Task: estimate the ML-r2SCAN+rVV10 result for the (210) facet of tetragonal ordered Mg₀.₂₅Zn₀.₇₅SiP₂ in No. 81.
Answer: ionization energy 5.50 eV

Q: What does ML-r²SCAN give for the (110) facet of orthorhombic CaCo₂O₄ in No. 63?
A: The ionization energy is 4.20 eV.

Task: estimate the ML-r2SCAN+rVV10 result for the (101) facet of orthorhombic V₂P₄S₁₃ in No. 59.
Answer: ionization energy 5.79 eV

Task: estimate the ML-r²SCAN result for the (0001) facet of rhombohedral sodium metabismuthate in No. 148.
Answer: ionization energy 6.14 eV

Task: estimate the ML-r2SCAN+D4 result for the (111) facet of orthorhombic KIn₄S₅Cl in No. 29.
Answer: ionization energy 5.34 eV

Task: estimate the ML-PBEsol result for the (010) surface of RbHB2P2O9 in P21/c.
Answer: ionization energy 7.16 eV

Q: What does ML-r²SCAN give for the (011) surface of BaSeO4 in P21/c?
A: The ionization energy is 7.36 eV.

Task: estimate the ML-r²SCAN result for the (103) facet of tetragonal Ac₂O₂Se in No. 139.
Answer: ionization energy 3.82 eV

Q: What does ML-r²SCAN give for the (201) facet of orthorhombic Ba₂MgS₃ in No. 62?
A: The ionization energy is 4.45 eV.

Task: estimate the ML-r²SCAN result for the (001) facet of tetragonal Eu₂IrH₅ in No. 107.
Answer: ionization energy 2.37 eV

Task: estimate the ML-r²SCAN result for the (110) facet of cubic silicon(IV) fluoride in No. 217.
Answer: ionization energy 10.27 eV

Task: estimate the ML-r²SCAN result for the (001) facet of monoclinic RbNaI₃ in No. 14.
Answer: ionization energy 5.81 eV

Task: estimate the ML-r2SCAN+rVV10 result for the (110) facet of orthorhombic zinc metatitanate in No. 33.
Answer: ionization energy 6.94 eV

Q: What does ML-r2SCAN+rVV10 give for the (101) facet of orthorhombic GeSbSe in No. 52?
A: The ionization energy is 5.40 eV.

Task: estimate the ML-r²SCAN result for the (201) facet of monoclinic InGa₂BO₆ in No. 15.
Answer: ionization energy 7.14 eV

Q: What does ML-r2SCAN+rVV10 give for the (112) facet of tetragonal caesium metaarsenite in No. 115?
A: The ionization energy is 4.60 eV.